Compound, Space group, Theory, Hole mass [m₀]
TlURbF8, No. 214, ML-r2SCAN meta-GGA, 6.1